Surrogate-model predictions for possibly hypothetical materials (not simulated directly):

Calculations on amorphous Ge15Si12Se73 with ML-r²SCAN+D3 (remark: a learned potential made the glass) yield an energy of formation (E$_{form}$) of -0.21 eV atom⁻¹. Calculations on amorphous Se$_{0.6}$Ge$_{0.27}$Ga$_{0.13}$ with ML-r²SCAN+D3 (remark: a learned potential made the glass) yield an energy of formation (E$_{form}$) of -0.31 eV atom⁻¹. With ML-r²SCAN+D3, we obtain for amorphous Si$_{0.66}$As$_{0.23}$Te$_{0.11}$ (remark: a learned potential made the glass) an energy of formation (E$_{form}$) of -0.16 eV atom⁻¹. With ML-r²SCAN+D3, we obtain for amorphous Te$_{0.34}$Sb$_{0.32}$Ge$_{0.17}$Se$_{0.17}$ (remark: a learned potential made the glass) an energy of formation (E$_{form}$) of -0.02 eV atom⁻¹.